These calculated values have been blurred a little, so none is exact

formula, symmetry, case, theory, remark, result
4H-carborundum, -, vanadium on the silicon site paired with a silicon-on-carbon antisite defect, approximate hybrid DFT (HSE06), -, binding energy (positive if they attract) (between neutral defects) 1.07 eV
HfSiO4, I41/amd, titanium in place of one hafnium atom next to yttrium on the hafnium site, approximate HSE06, -, ε(-2/-3) referenced to the valence band edge 7 eV
wurtzite GaN, -, complex of lithium at a gallium site and scandium replacing a gallium atom, approximate HSE06, -, binding energy (positive if they attract) (Li_Ga(-1) + Sc_Ga(0) → Li_Ga–Sc_Ga(-1)) 0.12 eV
α-Al2O3, -, first-neighbour pair formed by the F_O substitutional defect and the C-on-Al substitution, approximate HSE06, C_Al–F_O can rearrange into a lower defect, neutral binding energy 4.07 eV
HfZrO4, Pc, "single Al atom replacing Zr as a nearest neighbour of C substituting for O, an ordered alloy", approximate HSE06, the host may rearrange around C_O(+4), binding energy (positive if they attract) (Fermi level at mid-gap) 2.99 eV
monoclinic HfO2, -, nearest-neighbor pair of Y at a Hf site and W in place of one Hf atom, approximate HSE06, -, transition level for -1/-2 relative to the VBM 5.45 eV
AlN, -, "interstitial vanadium diffusion, q=+2, unpaired electrons: 3", approximate HSE06, "r2SCAN's barrier changed by +0.47 eV from the smaller supercell to the larger, so it may not be converged in the cell's size", migration barrier (within the (0 0 1) plane) 2.92 eV
La2O3, -, "interstitially diffusing Pt in charge state 0, hexagonal", approximate r2SCAN, -, hopping barrier for long-range diffusion (within the (0 0 1) plane) 0.9 eV
rock-salt MgO, -, Ti_Mg-H_i pair, approximate HSE06, -, neutral-state association energy 2.62 eV
β-Ga2O3, -, nearest-neighbor pair of hafnium on the gallium site and germanium at a gallium site, approximate HSE06, at or just beyond a band edge in HSE06, +2/0 level relative to the VBM 3.95 eV
InGaZnO4, P2/m, "Ga substituting for Zn next to a missing In atom, an ordered alloy", approximate HSE06, the host may rearrange around Ga_Zn–v_In(+1); Ga_Zn–v_In can rearrange into a lower defect, energy of the +1/-1 transition above the valence band top 0.53 eV
α-quartz SiO2, -, N on O's site next to interstitial Na, approximate HSE06, the host may rearrange around N_O–Na_i(-2); some electrons of N_O–Na_i(-2) may be the host's own; the host may rearrange around Na_i(-1), binding energy at E_F = the conduction band's bottom -0.09 eV
m-ZrO2, -, nearest-neighbour pair of a single Cl atom replacing O and the Y_Zr substitutional defect, approximate HSE06, the host may rearrange around Cl_O(+3); the host may rearrange around Y_Zr(+1), binding energy associated with Cl_O(+3) + Y_Zr(+1) → Cl_O–Y_Zr(+4) 0.48 eV